Surrogate-model predictions.

orthorhombic K4SeSO8 [Pnma] | ML-r2SCAN + SOC | conduction spin splitting coefficient α: 0.0000 eV Å
triclinic C10H15AuClOP [P-1] | ML-r2SCAN + SOC | conduction spin splitting coefficient α: 0.0000 eV Å
orthorhombic rubidium lithium phosphide RbLi2P [Pmmn] | ML-r2SCAN + SOC | conduction spin splitting coefficient α: 0.0000 eV Å
C10H7Br5O2 [Cc] | ML-r2SCAN + SOC | conduction spin splitting coefficient α: 0.0824 eV Å